Predictions of a model fitted to DFT for known or invented materials (not first-principles results).

Q: What does ML-r²SCAN give for the (100) surface of InPS (space group Pbca)?
A: The predicted surface band gap is 0.76 eV.

Q: What does ML-r²SCAN+rVV10 give for NaGaH4 (space group Cmmm)?
A: The predicted derivative of the smallest direct gap with respect to ln V is 0.55 eV.

Q: What does ML-r²SCAN give for Ca2N8Si5 (space group P-31m)?
A: The isochoric specific heat capacity (298 K) is 0.682 J/(g K).

Q: What does ML-r²SCAN+rVV10 give for BiKO8SW (space group C2)?
A: The total magnetic moment per atom is 0.000 μB/atom.

Q: What does ML-r²SCAN give for NaO8S2Y (space group I-4m2)?
A: The phonon free energy at 50 K is 90.0 meV/atom.

Q: What does ML-r²SCAN+rVV10 give for SSn (space group P2_1/m)?
A: The phonon free energy at 600 K is -194 meV/atom.

Q: What does ML-r²SCAN give for Ti3SeW4 (space group C2)?
A: The resistivity scaling figure of merit ρλ for the best axis is 16.8 ×10⁻¹⁶ Ω m².

Task: estimate the ML-r²SCAN result for Zr2Np2CdIn2Rh4 (space group P4/mmm).
Answer: total magnetic moment per atom 0.001 μB/atom

Task: estimate the ML-r²SCAN+rVV10 and r²SCAN result for MgNaScSe2Te (space group Imm2).
Answer: hole Fröhlich parameter αh 1.42

Task: estimate the ML-r²SCAN shifted to the HSE06 gap+SOC result for Cl25In3Li6PoSe3 (space group P-1).
Answer: birefringence in the long-wavelength limit 0.147

Q: What does ML-r²SCAN give for Ir3Y4 (space group R-3m)?
A: The interconnect figure of merit ρλ is 18.9 ×10⁻¹⁶ Ω m².

Task: estimate the ML-r²SCAN result for Ge2NiPt (space group P6_3/mmc).
Answer: formation enthalpy with spin-orbit coupling -0.31 eV atom⁻¹